Learned estimates of DFT results for known or invented materials:

## PtGa2/Si (001) metal-semiconductor junction
ML-r²SCAN results
interface energy per unit area: 0.76 J m⁻²

## Ca3N (space group P63/mcm)
ML-PBEsol results
intrinsic resistivity at 300 K: 9.6 μΩ-cm

## BaMoNF5 (space group Pmn21)
ML-HSE06 results
high-frequency dielectric constant: 2.61

## H20C19SN4O8 (space group P4mm), O vacancy diffusion, ion charge: 1, path: the easiest
ML-r2SCAN+rVV10 on a learned potential's paths results
activation barrier for hopping: 1.14 eV

## film of largely disordered Al3Cu on amorphous Al2O3
ML-r²SCAN results
remark: a learned potential made the glass; this method failed a lab check
effective workfunction Φ_eff: 3.59 eV

## ScNiAs (space group P63mc), (11-20) face
ML-r²SCAN results
surface energy: 1.53 J m⁻²

## P-3m1 MgO2H2(0001) on R-3m Sr2NBr(10-11)
ML-r2SCAN+rVV10 with HSE06 band edges results
valence band discontinuity ΔEv (positive if higher in MgO2H2): -2.94 eV

## TiSi2 on ZnO(0001)
ML-r²SCAN results
interface energy per unit area: -1.66 J m⁻²

## Be6Si3SnC2N12 (space group P-3m1)
ML-r²SCAN results
ε(0): 9.2

## YGe/6H-SiC (0001) metal-semiconductor junction
ML-r2SCAN with HSE06 band edges results
remark: this method failed a lab check
n-SBH: 0.92 eV

## H2Se (space group Pbcm)
ML-r2SCAN+rVV10 results
me*: 0.52 mₑ

## NaSn3Te4 (space group Cmmm), (110) surface
ML-r2SCAN+rVV10 results
work function Φ: 3.67 eV

## MgTa2O6 (100) (P42/mnm) on Ag (100) (Fm-3m), lattice match 3
ML-r2SCAN+rVV10 results
remark: this method failed a lab check
work of separation: 0.66 J m⁻²

## KZnN (space group P63/mmc), (10-11) surface
ML-r²SCAN results
ionization potential: 2.04 eV

## K0.5Na0.5TaO3/KNb0.5Sb0.5O3 interface on LaScO3(001)
an ML model of a dielectric-dependent hybrid+SOC results
remark: this method failed a lab check
conduction band discontinuity ΔEc (positive if higher in KNb0.5Sb0.5O3): 0.19 eV

## Li2VO2(AsO4) (space group P-1)
ML-r²SCAN results
remark: without LO-TO splitting
highest Γ-point phonon frequency: 973 cm^-1